ML estimates for possibly hypothetical materials (not first-principles results):

We ran ML-r2SCAN meta-GGA on a-ZnSnGaOx (Zn:Sn:Ga = 58:22:20) (remark: a learned potential made the glass) and found that its static dielectric constant is 14. When amorphous Si25Ge21S32Se22 is calculated with ML-r2SCAN meta-GGA (remark: a learned potential made the glass), the static dielectric constant is 9. We ran ML-r2SCAN meta-GGA on a-SiTiLuOx (Si:Ti:Lu = 69:22:9) (remark: a learned potential made the glass) and found that its static dielectric constant is 6.4. When amorphous Al41P24Si35 is calculated with ML-r2SCAN meta-GGA (remark: a learned potential made the glass), the static dielectric constant is 14. When a-Ge–Te–Se (34 at.% Ge, 28 at.% Te and 38 at.% Se) is calculated with ML-r2SCAN meta-GGA (remark: a learned potential made the glass), the static dielectric constant is 15. When amorphous W34Zn29Ge28In9 oxide is calculated with ML-r2SCAN meta-GGA (remark: a learned potential made the glass), the static dielectric constant is 10. We ran ML-r2SCAN meta-GGA on a-Si0.078B0.922:H (49 at.% H, density 1.976 g/cm³) (remark: a learned potential made the glass) and found that its static dielectric constant is 8. We ran ML-r2SCAN meta-GGA on amorphous titanium zirconium oxide (Ti0.86Zr0.14O2) (remark: a learned potential made the glass) and found that its static dielectric constant is 31. When a-ZrZnOx (Zr:Zn = 55:45) is calculated with ML-r2SCAN meta-GGA (remark: a learned potential made the glass), the static dielectric constant is 20. When a-LaTiScTaOx (La:Ti:Sc:Ta = 52:28:17:3) is calculated with ML-r2SCAN meta-GGA (remark: a learned potential made the glass), the static dielectric constant is 24. We ran ML-r2SCAN meta-GGA on a-Ge–Sb–Te–S (12 at.% Ge, 30 at.% Sb, 14 at.% Te and 44 at.% S) (remark: a learned potential made the glass) and found that its static dielectric constant is 20. When a-TaGeTiAlOx (Ta:Ge:Ti:Al = 44:26:25:5) is calculated with ML-r2SCAN meta-GGA (remark: a learned potential made the glass), the static dielectric constant is 15. When a-Si–Te–Se (22 at.% Si, 22 at.% Te and 56 at.% Se) is calculated with ML-r2SCAN meta-GGA (remark: a learned potential made the glass), the static dielectric constant is 9. When amorphous Ge12Sb6Te42Se40 is calculated with ML-r2SCAN meta-GGA (remark: a learned potential made the glass), the static dielectric constant is 20. When amorphous Si91Al9 oxynitride with 24% N is calculated with ML-r2SCAN meta-GGA (remark: a learned potential made the glass), the static dielectric constant is 5.1. When a-SrYZrOx (Sr:Y:Zr = 60:30:10) is calculated with ML-r2SCAN meta-GGA (remark: a learned potential made the glass), the static dielectric constant is 16. When a-Al-Sr-O-N (cation ratio Al:Sr = 85:15, N/(N+O) = 0.19) is calculated with ML-r2SCAN meta-GGA (remark: a learned potential made the glass), the static dielectric constant is 10. We ran ML-r2SCAN meta-GGA on a-LaTaOx (La:Ta = 53:47) (remark: a learned potential made the glass) and found that its static dielectric constant is 21. We ran ML-r2SCAN meta-GGA on a-HfZrAlScOx (Hf:Zr:Al:Sc = 47:23:22:8) (remark: a learned potential made the glass) and found that its static dielectric constant is 18. When a-SiCaLuOx (Si:Ca:Lu = 47:38:15) is calculated with ML-r2SCAN meta-GGA (remark: a learned potential made the glass), the static dielectric constant is 9. When a-Sb–Te–Se (44 at.% Sb, 5 at.% Te and 51 at.% Se) is calculated with ML-r2SCAN meta-GGA (remark: a learned potential made the glass), the static dielectric constant is 32. We ran ML-r2SCAN meta-GGA on a-GeGaSnOx (Ge:Ga:Sn = 60:35:5) (remark: a learned potential made the glass) and found that its static dielectric constant is 8. We ran ML-r2SCAN meta-GGA on a-Zr-Al-O-N (cation ratio Zr:Al = 81:19, N/(N+O) = 0.35) (remark: a learned potential made the glass) and found that its static dielectric constant is 25. When a-SiHfLiAlOx (Si:Hf:Li:Al = 67:16:11:6) is calculated with ML-r2SCAN meta-GGA (remark: a learned potential made the glass), the static dielectric constant is 6.0.